Estimates from a network trained on simulations (not calculations):

Calculations on the HgCdTe2 (100) [zincblende (110)]/LiH (100) interface with ML-r2SCAN+rVV10 (remark: this method failed a lab check) yield a work per unit area to separate the interface into two free surfaces of 0.21 J/m2. With ML-r2SCAN+rVV10, we obtain for the InGaZnO4 (11-20)/Gd3GaO6 (110) interface (remark: this method failed a lab check) a work per unit area to separate the interface into two free surfaces of 1.59 J/m2. Calculations on Fm-3m Co2MnSi(111) on Fm-3m Xe(111) with ML-r2SCAN+rVV10 (remark: this method failed a lab check) yield a work per unit area to separate the interface into two free surfaces of 0.24 J/m2. With ML-r2SCAN+rVV10, we obtain for the BeS (110)/cubic LaAlO3 (110) interface, fit 2 (remark: this method failed a lab check) a work per unit area to separate the interface into two free surfaces of 1.48 J/m2. Calculations on the ZrH2 (101)/NiSi (001) interface with ML-r2SCAN+rVV10 (remark: this method failed a lab check) yield a work per unit area to separate the interface into two free surfaces of 2.53 J/m2. With ML-r2SCAN+rVV10, we obtain for Fm-3m NaCl(100) on Pbcn Rh2S3(100) (remark: this method failed a lab check) a work per unit area to separate the interface into two free surfaces of 0.48 J/m2. Calculations on Cmcm TaB(010) on Fm-3m Cu(111) with ML-r2SCAN+rVV10 (remark: this method failed a lab check) yield a work per unit area to separate the interface into two free surfaces of 4.26 J/m2. Calculations on Im-3m Fe(110) on P-6m2 TaN(10-11), fit 2 with ML-r2SCAN+rVV10 (remark: this method failed a lab check) yield a work per unit area to separate the interface into two free surfaces of 4.62 J/m2. Calculations on the LaScO3 (001)/hexagonal GaN (11-20) interface with ML-r2SCAN+rVV10 (remark: this method failed a lab check) yield a work per unit area to separate the interface into two free surfaces of 2.26 J/m2. Calculations on R-3m NaHoS2(10-14) on Pnma SrGd2O4(001) with ML-r2SCAN+rVV10 (remark: this method failed a lab check) yield a work per unit area to separate the interface into two free surfaces of 1.05 J/m2. Calculations on the OsAl2 (101)/orthorhombic BiVO4 (001) interface with ML-r2SCAN+rVV10 (remark: this method failed a lab check) yield a work per unit area to separate the interface into two free surfaces of 1.89 J/m2. With ML-r2SCAN+rVV10, we obtain for the t-HfO2 (100)/AgInSe2 (110) interface (remark: this method failed a lab check) a work per unit area to separate the interface into two free surfaces of 0.93 J/m2. Calculations on the Rh (100)/ZnGeAs2 (100) interface with ML-r2SCAN+rVV10 (remark: this method failed a lab check) yield a work per unit area to separate the interface into two free surfaces of 3.46 J/m2. With ML-r2SCAN+rVV10, we obtain for Fd-3m ScNi2(110) on P21/c La2Si2O7(001) (remark: this method failed a lab check) a work per unit area to separate the interface into two free surfaces of 1.87 J/m2. With ML-r2SCAN+rVV10, we obtain for Im-3m K(110) on P42/nmc TiO2(100) (remark: this method failed a lab check) a work per unit area to separate the interface into two free surfaces of 1.04 J/m2. Calculations on the SrMg2N2 (0001)/rhombohedral MoS2 (0001) interface with ML-r2SCAN+rVV10 (remark: this method failed a lab check) yield a work per unit area to separate the interface into two free surfaces of 0.65 J/m2. Calculations on Fm-3m Au(100) on Cmc21 Sr2Nb2O7(010) with ML-r2SCAN+rVV10 (remark: this method failed a lab check) yield a work per unit area to separate the interface into two free surfaces of 0.64 J/m2. With ML-r2SCAN+rVV10, we obtain for Fm-3m LaS(100) on I4/mcm Co2B(110) (remark: this method failed a lab check) a work per unit area to separate the interface into two free surfaces of 2.55 J/m2. With ML-r2SCAN+rVV10, we obtain for the Zr (10-11)/tetragonal BaTiO3 (110) interface (remark: this method failed a lab check) a work per unit area to separate the interface into two free surfaces of 2.53 J/m2. With ML-r2SCAN+rVV10, we obtain for the Ag2O (110)/Ge2As2Te5 (0001) interface, fit 2 (remark: this method failed a lab check) a work per unit area to separate the interface into two free surfaces of 0.75 J/m2. Calculations on Cmcm HfGe2(010) on P-3m1 Sc2C(0001) with ML-r2SCAN+rVV10 (remark: this method failed a lab check) yield a work per unit area to separate the interface into two free surfaces of 3.61 J/m2. Calculations on the Mo5Si3 (110)/YN (100) interface with ML-r2SCAN+rVV10 (remark: this method failed a lab check) yield a work per unit area to separate the interface into two free surfaces of 2.18 J/m2. With ML-r2SCAN+rVV10, we obtain for the Na (110)/AgInS2 (101) interface (remark: this method failed a lab check) a work per unit area to separate the interface into two free surfaces of 1.23 J/m2. Calculations on the Nb3Se4 (10-10)/SrSe (100) interface with ML-r2SCAN+rVV10 (remark: this method failed a lab check) yield a work per unit area to separate the interface into two free surfaces of 0.76 J/m2.